Rough figures, taken from calculations and perturbed at random

approximate HSE06 run on monoclinic HfO2, W on Hf's site next to a vacancy of Hf (remark: W_Hf–v_Hf can rearrange into a lower defect; v_Hf(-4) may not be converged) finished: binding energy of the complex formed via W_Hf(+2) + v_Hf(-4) → W_Hf–v_Hf(-2) = 2.13 eV